Machine-learning estimates, not calculations

Compound; Functional; Remark; Result
Pm-3m VRh3(110)/P63/mmc Ti3SiC2(0001) stack; ML-r²SCAN+rVV10; -; work of separation (WoS) 5.48 J/m^2
P213 CoSi(111) on P63/mmc K3Sb(10-10); ML-r²SCAN+rVV10; this method failed a lab check: work of separation; work of separation (WoS) 1.43 J/m^2
P63mc CdSe(10-10)/P63mc CdS(0001)A stack; ML-r²SCAN+rVV10; -; work of separation (WoS) 0.67 J/m^2
P42/mnm CoGa3(111)/Pnma SnS(100) stack; ML-r²SCAN+rVV10; this method failed a lab check: work of separation; work of separation (WoS) 0.79 J/m^2
Na(110) bonded to MoN(0001) (δ-MoN type); ML-r²SCAN+rVV10; this method has passed no lab check, and failed one on pairs that react; interfacial cleavage energy 1.86 J/m^2
Pm-3n Mo3Ge(111)/C2/m MnPS3(001) stack; ML-r²SCAN+rVV10; this method failed a lab check: work of separation; work of separation (WoS) 2 J/m^2
P63/mmc Tl(10-11) on Fm-3m ZrC(100); ML-r²SCAN+rVV10; -; work of separation (WoS) 1.16 J/m^2
Im-3m Ra(110)/Fd-3m YRh2(111) stack; ML-r²SCAN+rVV10; -; work of separation (WoS) 1.68 J/m^2
Im-3m V(110)/Fm-3m Li2O(111) stack; ML-r²SCAN+rVV10; this method failed a lab check: work of separation; work of separation (WoS) 0.75 J/m^2
Pb(111) bonded to BaO(110) (rock salt type); ML-r²SCAN+rVV10; this method failed a lab check: a work of adhesion's change between two substrates; interfacial cleavage energy 0.84 J/m^2
Pm-3m KZnF3(110)/P43212 Cu2S(101) stack; ML-r²SCAN+rVV10; -; work of separation (WoS) 0.58 J/m^2
Fm-3m Pt(100)/P42/mnm MoO2(001) stack; ML-r²SCAN+rVV10; -; work of separation (WoS) 2.2 J/m^2
Fm-3m Ni(110) on I4/mmm Bi2O2Se(103); ML-r²SCAN+rVV10; this method failed a lab check: work of separation; work of separation (WoS) 1.93 J/m^2
La(001) bonded to MgSiN2(100) (β-NaFeO2 type); ML-r²SCAN+rVV10; this method failed its lab check; interfacial cleavage energy 2.04 J/m^2
I4/mcm Mo5Si3(110)/Aea2 Si2CN4(100) stack; ML-r²SCAN+rVV10; this method failed a lab check: work of separation; work of separation (WoS) 2.26 J/m^2
Amm2 BaTiO3(100)/Fm-3m CaF2(111) stack; ML-r²SCAN+rVV10; -; work of separation (WoS) 0.55 J/m^2
I-43m Li3NbO4(110)/Pm-3m BaZrO3(110) stack; ML-r²SCAN+rVV10; -; work of separation (WoS) 0.9 J/m^2
P63/mmc Ti2AlC(0001)/P-43m Cu3NbS4(110) stack; ML-r²SCAN+rVV10; this method failed a lab check: work of separation; work of separation (WoS) 2.57 J/m^2
Pm-3m LuPd(111)/Pnma PbBr2(001) stack; ML-r²SCAN+rVV10; this method failed a lab check: work of separation; work of separation (WoS) 1.08 J/m^2
Fd-3m MgSc2S4(110)/Pnma YF3(010) stack; ML-r²SCAN+rVV10; -; work of separation (WoS) 0.68 J/m^2
P-6m2 WC(10-11)/Fm-3m Co2MnSi(110) stack; ML-r²SCAN+rVV10; -; work of separation (WoS) 4.1 J/m^2
Fdd2 Y3Ge5(001)/Fm-3m NaBr(100) stack; ML-r²SCAN+rVV10; this method failed a lab check: work of separation; work of separation (WoS) 0.38 J/m^2
Pmmn RuB2(110)/Fm-3m Yb(100) stack; ML-r²SCAN+rVV10; -; work of separation (WoS) 2.85 J/m^2
I41/amd Mo2N(001)/I4/mcm Zr2Si(001) stack; ML-r²SCAN+rVV10; -; work of separation (WoS) 4.12 J/m^2